Surrogate-model predictions

compound	functional	remark	work per unit area to separate the interface into two free surfaces [J/m²]
Pnnm FeP2(001)/Pm-3m TlCl(110) junction	surrogate r2SCAN+rVV10	-	0.9
Imm2 Cu2GeTe3(010) on P63/mmc MoSe2(0001)	surrogate r2SCAN+rVV10	this method failed a lab check: work of separation	0.3
Pm-3m ScPt(110)/Cmcm SrSn(010) junction	surrogate r2SCAN+rVV10	-	1.4
Pnma PdSi(101)/I4/mmm Sr4P2O(110) junction	surrogate r2SCAN+rVV10	this method failed a lab check: work of separation	1.2
Pm-3m TmIn3(111)/4H SiC(0001)A junction	surrogate r2SCAN+rVV10	this method failed a lab check: work of separation	3.6
I4/mmm TiAl3(112)/Pm-3m SrTl(110) junction	surrogate r2SCAN+rVV10	-	1.6
Pnma BiCuS2(001)/P-3m1 AgScSe2(10-12) junction	surrogate r2SCAN+rVV10	-	0.5
P6/mmm TiB2(10-12)/P-3m1 CaZn2As2(0001) junction	surrogate r2SCAN+rVV10	this method failed a lab check: work of separation	2.1